A fitted model's guesses for materials that may not exist:

Cd$_2$Cs$_6$Se$_5$ (Cm, #8) by ML-r²SCAN+rVV10 => E$_f$ -1.21 eV atom⁻¹
Cu$_3$Ir$_3$O$_{11}$ (Pn$\bar{3}$, #201) by ML-r²SCAN => predicted band gap 0.00 eV
CrF$_6$InSn (Pc, #7) by ML-r²SCAN+U => E$_f$ -2.54 eV atom⁻¹
Bi$_7$Ga$_{16}$S$_{32}$Ta (I4, #79) by ML-r²SCAN => high-frequency dielectric constant ε$_∞$ 6.68
Ni2Mn2Th5B9 (I4/mmm), (105) surface by ML-r²SCAN+rVV10 => surface energy per unit area 2.05 J/m2
SiC (silicon carbide) (P6$_3$mc, #186), point defect B$_{\mathrm{Si}}$ by ML-r²SCAN (remark: further charges may be stable) => (0/−) CTL above the VBM 0.29 eV
Ag$_3$Mg$_5$ (I4/mmm, #139), (116) surface plane by ML-r²SCAN+rVV10 => work function φ 3.92 eV
film of WGe$_2$ on GaN(0001) by ML-r²SCAN with HSE06 band edges (remark: this method failed a lab check) => n-type Schottky barrier 1.25 eV
InTaZn$_6$ (R$\bar{3}$m, #166) by ML-r²SCAN => ρ(300 K) 19.9 μΩ cm
Al3SbTe2 (P-3m1) by ML-r²SCAN+D4 => incompressibility 28.3 GPa
Cl$_6$Cs$_2$HgPt (I4/mmm, #139) by ML-r²SCAN+rVV10 => electron effective mass 0.53 m0
film of Zr$_3$Cd on HfO$_2$ by ML-r²SCAN (remark: a learned potential made the glass; this method failed a lab check) => effective workfunction Φ$_{eff}$ 3.50 eV
Ta2WAu (P42/mmc) by ML-r²SCAN => incompressibility 241 GPa
AlCN$_2$ (P2, #3) by ML-r²SCAN (remark: without LO-TO splitting) => highest Γ-point phonon frequency 2118 cm⁻¹
AsBaSe$_3$ (P2$_1$/c, #14), point defect O$_{\mathrm{Se}}$ by ML-r²SCAN+rVV10 with HSE06 band edges (remark: further charges may be stable) => (+/0) CTL above the VBM 0.09 eV
FrGdO$_8$W$_2$ (I4/m, #87) by ML-HSE06 => predicted band gap 5.73 eV
Mg$_6$Rh$_5$ (Immm, #71) by ML-r²SCAN => plasma frequency 4.80 eV
LaPt4Pd4 (P63/mmc), (0001) surface by ML-r²SCAN => work function φ 4.65 eV
InGaAs (81.25% In)/In$_{0.625}$Ga$_{0.375}$As$_{0.75}$Sb$_{0.25}$ interface, pseudomorphic on GaSb(001) by ML-HSE06+SOC (remark: this method failed a lab check) => conduction-band edge of In$_{0.625}$Ga$_{0.375}$As$_{0.75}$Sb$_{0.25}$ above that of In$_{0.8125}$Ga$_{0.1875}$As 0.12 eV
film of Y$_3$Al on HfO$_2$, with 2 interfacial O atoms per nm² by ML-r²SCAN (remark: a learned potential made the glass) => rigid work of separation 3.88 J/m2
Zn$_{0.4375}$Mg$_{0.5625}$S$_{0.5625}$Se$_{0.4375}$/InGaAs (25% In) interface, pseudomorphic on GaAs(110) by ML-HSE06+SOC (remark: this method failed a lab check) => conduction-band edge of In$_{0.25}$Ga$_{0.75}$As above that of Zn$_{0.4375}$Mg$_{0.5625}$S$_{0.5625}$Se$_{0.4375}$ -0.48 eV
Hg8Zn7RhO16 (C2/m), (120) surface by ML-r²SCAN => work function φ 4.32 eV
Be(0001) on LiCl(110) (rock salt structure) by ML-r²SCAN+rVV10 (remark: this method failed a lab check) => W$_{sep}$ 0.32 J/m2
NiPd$_3$S$_4$ (P4$_2$/m, #84) by ML-r²SCAN => plasma frequency 0.27 eV
LaFeO$_3$ (lanthanum ferrite) (Pnma, #62) by ML-HSE06, on the structure from r²SCAN+U => high-frequency dielectric constant ε$_∞$ 5.23
Au$_4$Ti$_3$ (I$\bar{4}$3d, #220) by ML-r²SCAN => E$_f$ -0.37 eV atom⁻¹
a-SiO$_2$/a-HfO$_2$ heterostructure with a ternary oxide interlayer of 50 cation% Th and 50 cation% Nd by ML-r²SCAN (remark: a learned potential made the glass; this method failed a lab check; the HfO2 is largely crystalline) => shift in threshold voltage -0.470 V
InNaTe$_4$Y$_4$ (I4/m, #87), (130) surface plane by ML-GGA-PBEsol => surface energy per unit area 0.52 J/m2
Al$_7$Pd$_7$RuSn (Fmmm, #69) by ML-r²SCAN => incompressibility 159 GPa
Co$_6$HfSc$_5$ (Cmmm, #65) by ML-r²SCAN (remark: without LO-TO splitting) => highest Γ-point phonon frequency 282 cm⁻¹
t-ZrO$_2$(101) on an IrF$_3$(01$\bar{1}$2) substrate by ML-r²SCAN+rVV10 with HSE06 band edges => valence-band edge of ZrO$_2$ above that of IrF$_3$ -1.74 eV
Cd$_2$TiO$_4$(001) (I4/mmm) contacted by Cu(100) by ML-r²SCAN+rVV10 with HSE06 band edges (remark: this method failed a lab check) => n-type Schottky barrier 0.31 eV